Surrogate-model predictions

Q: What does estimated HSE06 hybrid DFT give for Fe on Hf's site next to Sn on Hf's site in monoclinic HfO2 [P21/c] (remark: shallow levels aren't counted)?
A: The trap level E<sub>t</sub> − E<sub>v</sub> (1-/2-) is 3.36 eV.